- triclinic B4 O12 Rh1 Sr3 Y1 (P-1): ML-HSE06 ε∞ 3.23
- triclinic Ni1 O10 Sc2 Se2 (P-1): ML-HSE06, on the structure from r²SCAN ε∞ 3.57
- triclinic B3 Ga1 O12 Sc3 Y1 (P-1): ML-r²SCAN ε∞ 3.75
- triclinic Br17 Ge2 Mg1 Rb7 Ti1 (P1): ML-r²SCAN r2SCAN-calculated ε_inf 3.43
- monoclinic BaSr2Zn2F10 (barium strontium zinc fluoride) (C2/m): ML-HSE06 ε∞ 2.24
- Tl2Cu2SnSe4 (Fmm2): ML-r²SCAN r2SCAN-calculated ε_inf 12.3
- monoclinic ordered Rb0.75K0.25GaO2 (P21/c): ML-r²SCAN ε∞ 2.92
- trigonal KNaYF5 (potassium sodium yttrium fluoride) (P31): ML-HSE06 ε∞ 1.98
- tetragonal Na3Mg3NpS7 (sodium magnesium neptunium sulfide) (P4bm): ML-r²SCAN ε∞ 5.25
- rhombohedral Gd6MoO12 (gadolinium molybdenum oxide) (R-3): ML-HSE06 ε∞ 4.33
- C16H14MnN6S4 (P-1): ML-r²SCAN+rVV10 and HSE06 ε∞ 3.23
- Sr3FeTa2O9 (C2/m): ML-HSE06 ε∞ 4.21